Estimated by a model fitted to DFT

Calculations on the +2 state of Ru on interstitial sites in BN (hexagonal) with surrogate r2SCAN yield a rate-limiting migration barrier of 0.65 eV.

Calculations on Ca_i in charge state +2 in GaSb (zinc-blende) with ML-predicted HSE06 yield an energy barrier for diffusion (excluding formation) of 1.3 eV.

With estimated r2SCAN, we obtain for Ag(Ni) diffusing via V(Ni) in NiSi in Pnma (orthorhombic) a kinetic barrier to long-range diffusion of 2.46 eV.

With estimated r2SCAN, we obtain for Li_Ga bound to a nearest-neighbour Ga vacancy carrying total charge -5 in GaP (zinc-blende) an activation energy for migration of 1.82 eV.